Estimates for ideal, clean interfaces

{"formula": "hexagonal TaSi2(10-10) covered by cubic Ca(111)", "xc": "ML-r2SCAN+rVV10", "interface separation energy [J m⁻²]": 2.44}